Estimates, from a fitted model

TaTe3 (room temperature) — ML-estimated room-temperature thermal conductivity: 8 W/(m K)
ordered Al0.125Ga0.875As (room temperature) — ML-estimated room-temperature thermal conductivity: 19 W/(m K)
CoTmAsO (room temperature) — ML-estimated room-temperature thermal conductivity: 100 W/(m K)
Mo2YRbSe8 (room temperature) — ML-estimated room-temperature thermal conductivity: 1.9 W/(m K)